Surrogate-model predictions

With ML-predicted r2SCAN+rVV10, we obtain for TiN(001) on a Sb2O3(100) substrate (remark: this method failed a lab check: a work of adhesion's change between two substrates) an interface separation energy of 0.43 J/m^2.

With ML-predicted r2SCAN+rVV10, we obtain for Fm-3m CdF2(111) on F-43m ZnS(110) a work of separation per unit area of 0.46 J/m^2.